Output of a DFT surrogate for materials that may not exist (not calculations).

Compound; Theory; Remark; n-type SBH [eV]
ZrN (100) (Fm3̄m)/CaF₂ (111) (Fm3̄m) interface; ML-r2SCAN+rVV10 with HSE06 band edges; this method failed a lab check; 1.49
Pt (111) (Fm3̄m)/SiSe₂ (010) (Ibam) interface; ML-r2SCAN+rVV10 with HSE06 band edges; this method failed a lab check; 1.02
ZrSiS (001) (P4/nmm)/ZnAl₂O₄ (100) (Fd3̄m) interface; ML-r2SCAN+rVV10 with HSE06 band edges; this method failed a lab check; 1.60
C (0001) (P6₃/mmc)/Au₂O₃ (010) (Fdd2) interface; ML-r2SCAN+rVV10 with HSE06 band edges; this method failed a lab check; 1.26